amorphous HfO2 covered by crystalline Hf3ScN4, with 4.5 interfacial O atoms per nm² by ML-DFT (r2SCAN) (remark: a learned potential made the glass) → unrelaxed work of separation 5.4 J/m²